Rough figures, taken from calculations and perturbed at random

When the nearest-neighbour pair of a single Al atom replacing Hf and substitutional W on the Hf site in Hf0.5Zr0.5O2 in hafnia's polar orthorhombic form, with Hf and Zr in alternate (001) planes is calculated with approximate HSE06, the complex binding energy for total charge 0 is 0.4 eV.

When an extra, interstitial N atom beside an In_Ga substitution in wurtzite GaN is calculated with approximate HSE06, the reaction energy gain for In_Ga(0) + N_i(+2) → In_Ga–N_i(+2) is -0.05 eV.

When Zr at a site normally held by Hf with interstitial Li as its nearest neighbour in monoclinic HfO2 is calculated with approximate HSE06, the complex binding energy with E_F at mid-gap is -0.18 eV.

We ran approximate HSE06 on a missing O atom beside Si on the Ga site in beta-Ga2O3 and found that its binding energy with pair and constituents neutral is -0.95 eV.

We ran approximate HSE06 on Sn occupying one Si site paired with one Al atom in place of a host Si atom at nearest-neighbour distance in diamond cubic Si (remark: Al_Si–Sn_Si(0) may not be converged) and found that its binding energy (Fermi level at the valence band's top) is 0.09 eV.

When interstitial H next to interstitial O in monoclinic ZrO2 (P21/c) is calculated with approximate HSE06, the binding energy (positive if they attract) (H_i(-1) + O_i(-2) → H_i–O_i(-3)) is -0.64 eV.

When an interstitial Li atom directly beside Na on the Zn sublattice in wurtzite ZnO is calculated with approximate HSE06 (remark: a level of Na_Zn may be missing), the Fermi-level-dependent binding energy at mid-gap is 0.27 eV.

When a single N atom replacing C directly beside P on the C sublattice in 4H-SiC is calculated with approximate HSE06, the association energy for N_C(+1) + P_C(+1) + e⁻ → N_C–P_C(+1) is -0.06 eV.